Surrogate-model predictions

Within estimated r²SCAN+rVV10, the interface between RuAl (110) and NbC (001) (remark: this method has passed no lab check, and failed one on pairs that react) is found to have an ideal work of separation (W_sep) of 2.98 J m⁻².